Surrogate-model predictions

## Pm-3m SrMg(100) on P4/nmm LaOBr(001)
ML-estimated r²SCAN+rVV10 results
remark: this method failed a lab check: work of separation
ideal work of separation (W<sub>sep</sub>): 0.4 J/m^2

## Pm-3m HoMg(100) on I4/mmm CaO2(001)
ML-estimated r²SCAN+rVV10 results
remark: this method failed a lab check: work of separation
ideal work of separation (W<sub>sep</sub>): 8.4 J/m^2

## Ag(100) grown on ThIr<sub>5</sub>(11-21)
ML-estimated r²SCAN+rVV10 results
ideal work of separation (W<sub>sep</sub>): 2.8 J/m^2

## MoSi<sub>2</sub>(001) grown on cubic CdSe(110)
ML-estimated r²SCAN+rVV10 results
remark: this method failed a lab check: work of separation
ideal work of separation (W<sub>sep</sub>): 0.9 J/m^2

## KNdS<sub>2</sub>(10-14) grown on CeO<sub>2</sub>(110)
ML-estimated r²SCAN+rVV10 results
ideal work of separation (W<sub>sep</sub>): 0.8 J/m^2

## P-3m1 HfS2(0001) on R-3m Ca2PI(10-14)
ML-estimated r²SCAN+rVV10 results
ideal work of separation (W<sub>sep</sub>): 0.4 J/m^2

## Au(111) on Nb2C(01−12) (anti-CdI2 structure)
ML-estimated r²SCAN+rVV10 results
remark: this method has passed no lab check, and failed one on pairs that react
separation work: 3.3 J/m^2

## rhombohedral Ga<sub>2</sub>O<sub>3</sub>(01-12) grown on Ca<sub>2</sub>Ge(001)
ML-estimated r²SCAN+rVV10 results
ideal work of separation (W<sub>sep</sub>): 1.8 J/m^2

## Cmcm CaAg(010) on Pm-3m CoGa(110)
ML-estimated r²SCAN+rVV10 results
ideal work of separation (W<sub>sep</sub>): 2 J/m^2

## Immm V3B4(110) on P42/ncm AuI(001)
ML-estimated r²SCAN+rVV10 results
remark: this method failed a lab check: work of separation
ideal work of separation (W<sub>sep</sub>): 0.7 J/m^2

## P6/mmm TaB2(10-12) on Pm-3m AuZn(100)
ML-estimated r²SCAN+rVV10 results
ideal work of separation (W<sub>sep</sub>): 3.6 J/m^2

## Fm-3m Pd(110) on R3c BiAlO3(11-20)
ML-estimated r²SCAN+rVV10 results
remark: this method failed a lab check: work of separation
ideal work of separation (W<sub>sep</sub>): 1.8 J/m^2

## MoSi<sub>2</sub>(001) grown on Ca<sub>3</sub>PN(110)
ML-estimated r²SCAN+rVV10 results
remark: this method failed a lab check: work of separation
ideal work of separation (W<sub>sep</sub>): 1.2 J/m^2

## Nb<sub>3</sub>Al<sub>2</sub>C(100) grown on LiTl(100)
ML-estimated r²SCAN+rVV10 results
ideal work of separation (W<sub>sep</sub>): 2.1 J/m^2

## SnO<sub>2</sub>(110) grown on Na<sub>2</sub>S(110)
ML-estimated r²SCAN+rVV10 results
ideal work of separation (W<sub>sep</sub>): 1.1 J/m^2

## MoC(11-20) grown on B<sub>13</sub>C<sub>2</sub>(01-12)
ML-estimated r²SCAN+rVV10 results
ideal work of separation (W<sub>sep</sub>): 5 J/m^2